compound & space group & functional & elastic constant (C33) [GPa] \\
\hline
hexagonal ScCu₂In intermetallic & P6₃/mmc, hexagonal & ML-r²SCAN & 169 \\
tetragonal ordered ZrIn₀.₂Ga₀.₈ & P4/mmm, tetragonal & ML-r²SCAN & 165 \\
SrH2 & Pnma & ML-r²SCAN & 76 \\
rhombohedral HfGaAl₂ intermetallic & R3m, rhombohedral & ML-r²SCAN & 222 \\
Sr2GaGeTe & Pmmn & ML-r2SCAN+rVV10 & 68 \\
orthorhombic tantalum gallium carbide (TaGaC₂) & Pmc2₁, orthorhombic & ML-r²SCAN & 387 \\
orthorhombic NdHfGeSi & Cmcm, orthorhombic & ML-r²SCAN & 199 \\
orthorhombic hafnium arsenide (HfAs) & Cmcm, orthorhombic & ML-r²SCAN & 267 \\
monoclinic Sr₂Al₂Si₄WO₁₇ & P2₁/m, monoclinic & ML-r²SCAN & 155 \\
orthorhombic strontium lanthanum gadolinium telluride (SrLaGdTe₄) & Pmmn, orthorhombic & ML-r2SCAN+rVV10 & 67 \\
orthorhombic copper beryllium gallium telluride (CuBe₂GaTe₄) & P2₁2₁2₁, orthorhombic & ML-r2SCAN+rVV10 & 98 \\
tetragonal titanium molybdenum silicide (Ti₂MoSi) & P4/mmm, tetragonal & ML-r²SCAN & 274 \\